formula; symmetry; system; method; result
cubic In2Ni6Sr3; Im-3m, #229; -; ML-r²SCAN; plasma frequency 2.28 eV
hexagonal Ir3TiV2; P6_3/mmc, #194; -; ML-r²SCAN; predicted band gap 0.00 eV
triclinic Cl6F16Pb2Sr3; P-1, #2; -; ML-r²SCAN; shear modulus 13.4 GPa
tetragonal O8Pb3Ti; I-42m, #121; single Pb ↔ Ti site swap, charge: 0; ML-r²SCAN; energy to exchange two nearby atoms 0.85 eV